Neural-network predictions for possibly hypothetical materials (not first-principles results)

ML-r2SCAN+rVV10 with HSE06 band edges run on monolayer MoSe2 on Sc(0001) (remark: this method failed a lab check) finished: n-SBH = 0.71 eV
ML-r2SCAN+rVV10 with HSE06 band edges run on ML phosphorene in contact with Ti3C2Cl2 (remark: this method failed a lab check) finished: n-SBH = 0.72 eV
ML-r2SCAN+rVV10 with HSE06 band edges run on ML SnO in contact with Sn(100) (remark: this method failed a lab check) finished: n-SBH = 1.79 eV
ML-r2SCAN+rVV10 with HSE06 band edges run on ML MoSSe (Se side down) in contact with HfSiS (remark: this method failed a lab check) finished: n-SBH = 1.17 eV
ML-r2SCAN+rVV10 with HSE06 band edges run on ML WSe2 in contact with Td-MoTe2 (remark: this method failed a lab check) finished: n-SBH = 1.21 eV
ML-r2SCAN+rVV10 with HSE06 band edges run on ML MoS2 in contact with PdBi2 (remark: this method failed a lab check) finished: n-SBH = 0.24 eV
ML-r2SCAN+rVV10 with HSE06 band edges run on ML antimonene in contact with Ag(110) (remark: this method failed a lab check) finished: n-SBH = 0.60 eV
ML-r2SCAN+rVV10 with HSE06 band edges run on ML SnO in contact with RhTe2 (remark: this method failed a lab check) finished: n-SBH = 2.22 eV
ML-r2SCAN+rVV10 with HSE06 band edges run on ML InSe in contact with Ru(11-20) (remark: this method failed a lab check) finished: n-SBH = 1.03 eV
ML-r2SCAN+rVV10 with HSE06 band edges run on ML PbI2 in contact with Pb(100) (remark: this method failed a lab check) finished: n-SBH = -0.24 eV
ML-r2SCAN+rVV10 with HSE06 band edges run on monolayer SnS on V(110) (remark: this method failed a lab check) finished: n-SBH = 0.94 eV
ML-r2SCAN+rVV10 with HSE06 band edges run on ML SnO in contact with PtTe2 (remark: this method failed a lab check) finished: n-SBH = 2.05 eV
ML-r2SCAN+rVV10 with HSE06 band edges run on ML MoSi2N4 in contact with TaC(100) (remark: this method failed a lab check) finished: n-SBH = 0.01 eV
ML-r2SCAN+rVV10 with HSE06 band edges run on ML MoSe2 in contact with PdTe2 (remark: this method failed a lab check) finished: n-SBH = 0.92 eV
ML-r2SCAN+rVV10 with HSE06 band edges run on ML SnO in contact with Co(0001) (remark: this method failed a lab check) finished: n-SBH = 1.58 eV
ML-r2SCAN+rVV10 with HSE06 band edges run on ML InSe in contact with Rh(111) (remark: this method failed a lab check) finished: n-SBH = 0.52 eV
ML-r2SCAN+rVV10 with HSE06 band edges run on ML MoS2 in contact with Ti3C2Cl2 (remark: this method failed a lab check) finished: n-SBH = 0.47 eV
ML-r2SCAN+rVV10 with HSE06 band edges run on ML MoSi2N4 in contact with ZrC(100) (remark: this method failed a lab check) finished: n-SBH = 0.18 eV
ML-r2SCAN+rVV10 with HSE06 band edges run on monolayer α-In2Se3 (tetrahedral In down) on Au(111) (remark: this method failed a lab check) finished: n-SBH = 0.56 eV
ML-r2SCAN+rVV10 with HSE06 band edges run on ML SnSe in contact with Pt(110) (remark: this method failed a lab check) finished: n-SBH = 0.68 eV
ML-r2SCAN+rVV10 with HSE06 band edges run on ML BiOBr in contact with Tl(10-10) (remark: this method failed a lab check) finished: n-SBH = -0.48 eV
ML-r2SCAN+rVV10 with HSE06 band edges run on ML HfSe2 in contact with Mo(100) (remark: this method failed a lab check) finished: n-SBH = 0.24 eV
ML-r2SCAN+rVV10 with HSE06 band edges run on monolayer WSe2 on TaC(100) (remark: this method failed a lab check) finished: n-SBH = 0.33 eV
ML-r2SCAN+rVV10 with HSE06 band edges run on monolayer h-BN on ZrSiSe (remark: this method failed a lab check) finished: n-SBH = 3.78 eV